tetragonal La4Pd5Sb8 (P4mm)
functional: ML-r²SCAN
reflectance at a wavelength of 650 nm: 47.7 %